Estimated by a model fitted to DFT

Cu2O (space group Pn-3m), P migration by the interstitial mechanism, cuprite, charge +5; estimated HSE06; migration barrier: 1.85 eV
orthorhombic Si₂N₂O (space group Cmc2₁), vacancy-mediated I diffusion on the N sublattice, charge state -1; surrogate HSE06; migration barrier: 4.92 eV
corundum Al₂O₃ (space group R-3c), Sbᵢ diffusion, charge state +1; ML-predicted r²SCAN; migration barrier: 2.01 eV
fcc Au (space group Fm-3m), vacancy-mediated Pt diffusion on the Au sublattice; ML-estimated r²SCAN; migration barrier: 1.08 eV
monoclinic ZrO₂ (space group P2₁/c), Wᵢ diffusion, charge state +4; ML-r²SCAN; migration barrier: 2.42 eV
bulk 2H-WS₂ (space group P6₃/mmc), Asᵢ diffusion, charge state -1; ML-predicted r²SCAN; migration barrier: 0.84 eV
CaF2 (space group Fm-3m), S migration by the interstitial mechanism, fluorite-type, charge +2; ML-predicted HSE06; migration barrier: 1.27 eV
rock-salt TiC (space group Fm-3m), vacancy-mediated P diffusion on the Ti sublattice; ML-r²SCAN; migration barrier: 4.89 eV
bulk 2H-MoS₂ (space group P6₃/mmc), Alᵢ diffusion, charge state +3; ML-estimated HSE06; migration barrier: 1.17 eV
4H-SiC (space group P6₃mc), Taᵢ diffusion, charge state +2; surrogate r²SCAN; migration barrier: 2.46 eV
zinc-blende CdTe (space group F-43m), Pdᵢ diffusion, charge state +1; estimated r²SCAN; migration barrier: 0.35 eV
rock-salt ZrN (space group Fm-3m), vacancy-mediated Sn diffusion on the N sublattice; surrogate r²SCAN; migration barrier: 4.24 eV
ZnO (space group P63mc), Si migration by the interstitial mechanism, wurtzite, charge 0; ML-estimated r²SCAN; migration barrier: 0.98 eV
TaN (space group P-6m2), P migration by the vacancy mechanism, WC-type, on Ta's site, paired with a vacancy of Ta; surrogate r²SCAN; migration barrier: 3.33 eV
zinc-blende BAs (space group F-43m), vacancy-mediated Hf diffusion on the B sublattice, charge state +2; ML-predicted HSE06; migration barrier: 3.75 eV
Y3Al5O12 (space group Ia-3d), Pd migration by the interstitial mechanism, garnet, charge 0; ML-predicted HSE06; migration barrier: 0.53 eV